| compound | symmetry | theory | largest principal plasma frequency [eV] |
|---|---|---|---|
| SrNiCuSi | P63mc | ML-DFT (r2SCAN) | 6.27 |